Ag2HfBr6(11-23) surface (space group R-3); ML-r2SCAN+D4; surface energy per unit area: 0.17 J m-2
Cs5LuNi4O10 (space group I-4), (121) surface; ML-r2SCAN+rVV10; surface energy per unit area: 0.58 J m-2
Ga4SnAs3(110) surface (space group P-43m); ML-DFT-r2SCAN; surface energy per unit area: 0.60 J m-2
Fe9Ge4W3Au4(112) surface (space group P4/mmm); ML-DFT-r2SCAN; surface energy per unit area: 1.45 J m-2
Cr4Ga9Bi3Te24 (space group R3m), (11-20) surface; ML-r2SCAN+rVV10; surface energy per unit area: 0.52 J m-2
K3FeBiAs3 (space group P-1), (010) surface; ML-DFT-r2SCAN; surface energy per unit area: 0.20 J m-2
MgPd3In2(01-11) surface (space group P-3m1); ML-DFT-r2SCAN; surface energy per unit area: 1.18 J m-2
Ru5CSb2(110) surface (space group I4/mcm); ML-r2SCAN+rVV10; surface energy per unit area: 1.50 J m-2
Nb12Sb5Te5Pd8(11-26) surface (space group R-3m); ML-DFT-r2SCAN; surface energy per unit area: 1.09 J m-2
Cu2MgZrS4(301) surface (space group I-4); ML-r2SCAN+rVV10; surface energy per unit area: 0.70 J m-2
Ag2SbTe2As(130) surface (space group Cc); ML-DFT-r2SCAN; surface energy per unit area: 0.27 J m-2
La2CuGeSi2(012) surface (space group Fmmm); ML-DFT-r2SCAN; surface energy per unit area: 1.12 J m-2